Output of a DFT surrogate for real and hypothetical materials (not first-principles results)

1. In₂Te₂Se (No. 92): ML-r2SCAN+rVV10 mean lattice thermal conductivity with one isotope of each element at 300 K by the Boltzmann equation in r2SCAN 1.29 W/(m K)
2. SrGeO2 (Pnma), at 300 K: ML-DFT (r2SCAN) isotopically pure lattice thermal conductivity 5.0 W/(m K)
3. Ba2InO3Br (Cmcm): ML-r2SCAN+rVV10 mean lattice thermal conductivity with one isotope of each element at 300 K by the Boltzmann equation in r2SCAN 2.00 W/(m K)
4. Ta₃SrCsS₂O₇ (No. 33), at T = 300 K: ML-r2SCAN+rVV10 isotopically pure lattice thermal conductivity 2.01 W/(m K)